Estimates for ideal, clean interfaces

ML-predicted r²SCAN+rVV10 predicts that the SnO2(101) (P42/mnm)/SnWO4(010) (Pnna) interface has an ideal work of separation of 1 J/m^2.
ML-predicted r²SCAN+rVV10 gives I4/mcm W2B(101) on I4/mmm TiGa3(112) an ideal work of separation of 3.88 J/m^2.